Formula  Space group  Case  Theory  Remark  Result
KMnBr3 (potassium manganese bromide)  Pnma  -  ML-r²SCAN+U+rVV10 and PBEsol+U  -  electronic permittivity 3.62
tetragonal TeO2(101) on top of rhombohedral AlF3(01-12)  -  -  ML-r²SCAN+rVV10 with HSE06 band edges  -  valence offset (film less substrate) 4.74 eV
AgIn(SeO4)2  C2/m  -  ML-DFT-r2SCAN  -  static permittivity 8.7
Y6Ge2IrTe3  C2/m  -  ML-r²SCAN+rVV10  -  plasma frequency 2.12 eV
MgFS2  Cc  -  ML-DFT-r2SCAN  without LO-TO splitting  top optical phonon 566 cm-1
Y3AcBi8Ta4O28  P2/m  V_O, optimal growth conditions for forming the defect  ML-r²SCAN with HSE06 band edges  further charges may be stable  formation energy with Fermi level in mid gap 0.26 eV
CsRb2TaPo4  I-42m  temperature: 300  ML-r²SCAN+rVV10  -  mean lattice thermal conductivity with one isotope of each element at 300 K by the Boltzmann equation in r2SCAN 0.275 W/(m K)
Cu7Zn3 intermetallic  C2/m  (001) face  ML-DFT-r2SCAN  -  work function 4.40 eV